Surrogate-model predictions

When F-43m CdS(110) on Fm-3m BaTe(100), fit 2 is calculated with ML-r²SCAN+rVV10 with HSE06 band edges, the valence offset (film less substrate) is -0.82 eV.
When As$_{2}$S$_{3}$(010) deposited on Rb$_{2}$Se(110) is calculated with ML-r²SCAN+rVV10 with HSE06 band edges, the valence offset (film less substrate) is -0.94 eV.
We ran ML-r²SCAN+rVV10 with HSE06 band edges on cubic GeTe(110) deposited on GaCl$_{3}$(10-14) [R-3c] and found that its valence offset (film less substrate) is 3.83 eV.
When Ar(100) deposited on ZnGeP$_{2}$(100) is calculated with ML-r²SCAN+rVV10 with HSE06 band edges, the valence offset (film less substrate) is -5.50 eV.
When YF$_{3}$(010) deposited on CsAuCl$_{3}$(112) is calculated with ML-r²SCAN+rVV10 with HSE06 band edges, the valence offset (film less substrate) is -3.90 eV.
We ran ML-r²SCAN+rVV10 with HSE06 band edges on LiBr(110) deposited on AlInP$_{2}$(100) [zincblende (110)] and found that its valence offset (film less substrate) is -2.55 eV.
We ran ML-r²SCAN+rVV10 with HSE06 band edges on InN(10-10) deposited on Cu$_{3}$TaS$_{4}$(110) and found that its valence offset (film less substrate) is -0.11 eV.
When c-BN(110) deposited on LaGaO$_{3}$(001) is calculated with ML-r²SCAN+rVV10 with HSE06 band edges, the valence offset (film less substrate) is 1.94 eV.
We ran ML-r²SCAN+rVV10 with HSE06 band edges on SiS$_{2}$(010) deposited on AlGaN$_{2}$(100) [wurtzite (11-20)] and found that its valence offset (film less substrate) is -0.86 eV.
When Pnma K2SO4(010) on Pna21 MgSiN2(010) is calculated with ML-r²SCAN+rVV10 with HSE06 band edges, the valence offset (film less substrate) is -2.27 eV.
When GaAsO$_{4}$(0001) deposited on Ge(111) is calculated with ML-r²SCAN+rVV10 with HSE06 band edges, the valence offset (film less substrate) is -4.16 eV.
We ran ML-r²SCAN+rVV10 with HSE06 band edges on CaF$_{2}$(111) deposited on Cs$_{2}$PbCl$_{6}$(111) and found that its valence offset (film less substrate) is -1.48 eV.